Task: estimate the ML-r2SCAN+rVV10, against HSE06's band edges result for vanadium substituting for silicon in SiSe2 in P21/c.
Answer: defect's deepest level, from the nearer band edge 1.3 eV

Q: What does ML-r²SCAN give for ScHfZrCu in P4mm?
A: The interband ε2 (0.5 eV) is 77.